ML-r2SCAN predicts that the europium chloride EuCl3 (Pnma, no. 62) has an estimated band-gap energy of 0.07 eV.

ML-r2SCAN predicts that Ti2NiPt intermetallic (Pmm2, no. 25) has an estimated band-gap energy of 0.00 eV.